Calculated results with some random noise added

A La–S defect pair (La_Hf–S_O) in monoclinic HfO2 was studied in approximate HSE06 (remark: the host may rearrange around La_Hf–S_O(+7); La_Hf–S_O(+7) may not be converged; La_Hf–S_O(+5) may not be converged; the host may rearrange around La_Hf–S_O(+5); a level of La_Hf–S_O may be missing), where its transition level above valence band (+7/+5) equals 0.47 eV.